Surrogate-model predictions

ML-r²SCAN+rVV10 gives Sb(0001) on a WSi2(101) substrate (remark: this method has passed no lab check, and failed one on pairs that react) a work of separation W_sep of 1.19 J/m^2. ML-r²SCAN+rVV10 predicts that Sr2Nb5O9(001) deposited on Hf2Si(101) has a work of separation W_sep of 2.12 J/m^2. ML-r²SCAN+rVV10 gives Fm-3m Pt(110) on Fm-3m LaMg3(110) a work of separation W_sep of 4.65 J/m^2. ML-r²SCAN+rVV10 predicts that BeS(111)B deposited on HfSiO4(100) has a work of separation W_sep of 1.19 J/m^2. ML-r²SCAN+rVV10 gives Cu(001) on a LiCl(001) substrate (remark: this method failed a lab check: a work of adhesion's change between two substrates) a work of separation W_sep of 0.41 J/m^2. ML-r²SCAN+rVV10 gives Cu(111) deposited on GdNbO4(010) (remark: this method failed a lab check: work of separation) a work of separation W_sep of 0.78 J/m^2. ML-r²SCAN+rVV10 gives P-31m Ta2N(10-10) on Fm-3m Co(110) a work of separation W_sep of 3.93 J/m^2. ML-r²SCAN+rVV10 gives Pm-3n Mo3Ga(100) on Fm-3m ScS(100) a work of separation W_sep of 2.01 J/m^2. ML-r²SCAN+rVV10 predicts that InP(110) deposited on KYS2(0001) has a work of separation W_sep of 0.21 J/m^2. ML-r²SCAN+rVV10 gives GeSe(001) deposited on YF3(010) a work of separation W_sep of 0.23 J/m^2. ML-r²SCAN+rVV10 predicts that MgAl2O4(100) deposited on NaBr(110) has a work of separation W_sep of 0.83 J/m^2. ML-r²SCAN+rVV10 predicts that ScGe2(021) deposited on Al(111) has a work of separation W_sep of 1.83 J/m^2. ML-r²SCAN+rVV10 predicts that bcc W(100) deposited on Sb2Te3(0001) (remark: this method failed a lab check: work of separation) has a work of separation W_sep of 2.73 J/m^2. ML-r²SCAN+rVV10 gives Pt2B(0001) deposited on Li2Te(111) (remark: this method failed a lab check: work of separation) a work of separation W_sep of 1.3 J/m^2. ML-r²SCAN+rVV10 gives In2O3(110) deposited on cubic HfO2(110) a work of separation W_sep of 2.98 J/m^2. ML-r²SCAN+rVV10 gives Be(0001) deposited on MgPdF6(01-12) (remark: this method failed a lab check: work of separation) a work of separation W_sep of 2.77 J/m^2. ML-r²SCAN+rVV10 predicts that SnSe(010) (Cmcm) deposited on Ag2O(100) has a work of separation W_sep of 1.37 J/m^2. ML-r²SCAN+rVV10 predicts that Ti2AlN(0001) deposited on MgSiAs2(100) (remark: this method failed a lab check: work of separation) has a work of separation W_sep of 3.29 J/m^2. ML-r²SCAN+rVV10 gives Nb3Si2(100) deposited on Ti9Se2(010) a work of separation W_sep of 4.4 J/m^2. ML-r²SCAN+rVV10 predicts that AlAs(110) deposited on KErS2(10-14) has a work of separation W_sep of 0.66 J/m^2. ML-r²SCAN+rVV10 predicts that Cu(110) deposited on Bi2Ir2O7(100) has a work of separation W_sep of 2.12 J/m^2. ML-r²SCAN+rVV10 gives VB2(10-11) deposited on Nb2AlC(0001) a work of separation W_sep of 5.03 J/m^2. ML-r²SCAN+rVV10 gives Im-3m Li(100) on R-3c Fe2O3(10-11) (remark: this method failed a lab check: work of separation) a work of separation W_sep of 3.34 J/m^2. ML-r²SCAN+rVV10 gives ScPd3(110) deposited on hexagonal NbN(10-11) a work of separation W_sep of 3.71 J/m^2.